1. interface between Pd3Cr and ZrO2: ML-DFT (r2SCAN) (remark: a learned potential made the glass) unrelaxed work of separation 1.7 J/m²